Rough figures, taken from calculations and perturbed at random.

For the 2D heterostructure SnSe2/HfNBr (remark: this method failed a lab check: barrier for holes), the approximate r2SCAN+rVV10 with HSE06 band edges barrier height for holes going from HfNBr to SnSe2 is -0.8 eV.
For a system consisting of selenium occupying Ge or Si lattice sites at the interface of germanium on (110)-oriented silicon (1.59×10¹⁴ cm⁻²), the approximate HSE06 ΔE vs. main interface site (Ge site, atomic layer 1 of Ge) is about 0.01 eV.
Based on approximate r2SCAN+rVV10 with HSE06 band edges, the barrier height for holes going from MoS2 to PbO for the 2D heterostructure PbO/MoS2 (remark: this method failed a lab check: barrier for holes) is estimated at -0.3 eV.
Question: For a fluorine-for-oxygen substitution next to a strontium-for-hafnium substitution (FO–SrHf) in monoclinic HfZrO4 (Pc, ordered alloy phase), what is the lowest calculated energy vs. the NN pair (charge -1, separation 4.77 Å) in approximate r2SCAN? Answer: about 0.5 eV.
The approximate HSE06 E_b (isolated defects minus complex) for neutral pair from neutral constituents for an aluminum-for-hafnium substitution next to a lanthanum-for-hafnium substitution (AlHf–LaHf) in monoclinic HfZrO4 (Pc, ordered alloy phase) (remark: the host may rearrange around Al_Hf–La_Hf(0)) is 1.46 eV.
